Surrogate-model predictions

According to ML-r2SCAN+rVV10, Cu2CdSnS4(103) (I-42m) on top of Ca2Ta2O7(100) (Fd-3m) has a separation work of 0.74 J m⁻².
At the ML-r2SCAN+rVV10 level, I4/mmm Ca2ZnN2(110) on P4bm Ba2TiSi2O8(110) shows a separation work of 1.76 J m⁻².
According to ML-r2SCAN+rVV10, LiPb(10-11) (R-3m) on top of YF3(010) (Pnma) (remark: this method failed a lab check: work of separation) has a separation work of 0.67 J m⁻².
According to ML-r2SCAN+rVV10, Fm-3m Au(110) on Pm-3n Nb3Te(100) has a separation work of 3.36 J m⁻².
At the ML-r2SCAN+rVV10 level, MgSiAs2(100) (I-42d) on top of Cu2ZnSiTe4(103) (I-42m) shows a separation work of 0.9 J m⁻².
At the ML-r2SCAN+rVV10 level, LaPb3(111) (Pm-3m) on top of BAs(111)A (F-43m) (remark: this method failed a lab check: work of separation) shows a separation work of 1.78 J m⁻².
At the ML-r2SCAN+rVV10 level, Ni(100) (Fm-3m) on top of Mo2N(101) (I4_1/amd) shows a separation work of 4.82 J m⁻².
According to ML-r2SCAN+rVV10, Nb2GaC(0001) (P6_3/mmc) on top of YGa2(0001) (P6/mmm) has a separation work of 3.7 J m⁻².
At the ML-r2SCAN+rVV10 level, RuAl(110) (Pm-3m) on top of TmNiSb(100) (F-43m) (remark: this method failed a lab check: work of separation) shows a separation work of 2.81 J m⁻².
According to ML-r2SCAN+rVV10, P-3m1 Ti2O(01-11) on P6/mmm SrPd5(10-10) has a separation work of 4.12 J m⁻².
According to ML-r2SCAN+rVV10, Fm-3m PrH2(110) on P63/mmc Zr2InN(0001) has a separation work of 1.99 J m⁻².
At the ML-r2SCAN+rVV10 level, W(110) (Pm-3n) on top of KI(110) (Fm-3m) (remark: this method failed a lab check: work of separation) shows a separation work of 0.81 J m⁻².